cubic YZn (110)/monoclinic ZnAs2 (010) was studied in ML-r2SCAN+rVV10 with HSE06 band edges (remark: this method failed a lab check), where its electron barrier equals 0.34 eV.
Within ML-r2SCAN+rVV10 with HSE06 band edges, hexagonal Ti2GaN (0001)/rhombohedral KLaO2 (10-14), fit 2 (remark: this method failed a lab check) is found to have an electron barrier of 0.96 eV.
Pm-3m Ti3AlC(111) on P-3m1 MgAl2C2(0001) was studied in ML-r2SCAN+rVV10 with HSE06 band edges (remark: this method failed a lab check), where its electron barrier equals 1.35 eV.
Fm-3m Co(100) on F-43m HoAuSn(110) was studied in ML-r2SCAN+rVV10 with HSE06 band edges (remark: this method failed a lab check; 4f levels left out), where its electron barrier equals 0.13 eV.
trigonal Sc2C (01-11)/rhombohedral Fe2O3 (0001) was studied in ML-r2SCAN+rVV10 with HSE06 band edges (remark: this method failed a lab check), where its electron barrier equals 0.90 eV.
Within ML-r2SCAN+rVV10 with HSE06 band edges, cubic Au (111)/trigonal BiPO4 (10-10) (remark: this method failed a lab check) is found to have an electron barrier of 1.85 eV.
hexagonal HfB2 (11-20)/monoclinic HfZrO4 (001) [ferroelectric hafnia (100)] was studied in ML-r2SCAN+rVV10 with HSE06 band edges (remark: this method failed a lab check), where its electron barrier equals 1.68 eV.
Within ML-r2SCAN+rVV10 with HSE06 band edges, cubic AuZn (100)/orthorhombic Mg2PN3 (100) (remark: this method failed a lab check) is found to have an electron barrier of 3.11 eV.
cubic MgAg (100)/cubic MgO (100) was studied in ML-r2SCAN+rVV10 with HSE06 band edges (remark: this method failed a lab check), where its electron barrier equals 2.81 eV.
Within ML-r2SCAN+rVV10 with HSE06 band edges, monoclinic Cu6Sn5 (110)/hexagonal GaN (11-20) (remark: this method failed a lab check) is found to have an electron barrier of 1.14 eV.
hexagonal C (0001)/tetragonal CuInSe2 (101) was studied in ML-r2SCAN+rVV10 with HSE06 band edges (remark: this method failed a lab check), where its electron barrier equals -0.14 eV.
Within ML-r2SCAN+rVV10 with HSE06 band edges, Fm-3m Cu(111) on P42/nmc ZrO2(001) (remark: this method failed a lab check) is found to have an electron barrier of 1.14 eV.
Within ML-r2SCAN+rVV10 with HSE06 band edges, hexagonal Nb4AlC3 (0001)/cubic C (111) (remark: this method failed a lab check) is found to have an electron barrier of 4.39 eV.
Within ML-r2SCAN+rVV10 with HSE06 band edges, cubic Ti3InN (100)/cubic CdS (110) (remark: this method failed a lab check) is found to have an electron barrier of 0.02 eV.
TaN (10-10) (P-62m)/cubic BaF2 (110) was studied in ML-r2SCAN+rVV10 with HSE06 band edges (remark: this method failed a lab check), where its electron barrier equals 1.84 eV.
Within ML-r2SCAN+rVV10 with HSE06 band edges, cubic PtAl (100)/orthorhombic SrY2O4 (001) (remark: this method failed a lab check) is found to have an electron barrier of 1.78 eV.
hexagonal Hf (0001)/rhombohedral RbHoS2 (0001) was studied in ML-r2SCAN+rVV10 with HSE06 band edges (remark: this method failed a lab check; 4f levels left out), where its electron barrier equals 2.99 eV.
Within ML-r2SCAN+rVV10 with HSE06 band edges, orthorhombic Pd3B (010)/orthorhombic BaTiO3 (100) (remark: this method failed a lab check) is found to have an electron barrier of 0.43 eV.
Within ML-r2SCAN+rVV10 with HSE06 band edges, orthorhombic SrSn (001)/cubic RbCl (110) (remark: this method failed a lab check) is found to have an electron barrier of 1.35 eV.
trigonal Co2AlSi2 (11-20)/tetragonal InGaAs2 (112) [zincblende (110)] was studied in ML-r2SCAN+rVV10 with HSE06 band edges (remark: this method failed a lab check), where its electron barrier equals -0.11 eV.
tetragonal Nb4O5 (101)/orthorhombic TaVO5 (100) was studied in ML-r2SCAN+rVV10 with HSE06 band edges (remark: this method failed a lab check), where its electron barrier equals 0.08 eV.
tetragonal W5Si3 (101)/cubic IrAs3 (100) was studied in ML-r2SCAN+rVV10 with HSE06 band edges (remark: this method failed a lab check), where its electron barrier equals 1.02 eV.
P-6m2 LiPd(10-10) on P4mm PbTiO3(100) was studied in ML-r2SCAN+rVV10 with HSE06 band edges (remark: this method failed a lab check), where its electron barrier equals 0.35 eV.
Cmcm TiSi2(010) on Immm RbO(011) was studied in ML-r2SCAN+rVV10 with HSE06 band edges (remark: this method failed a lab check), where its electron barrier equals 2.69 eV.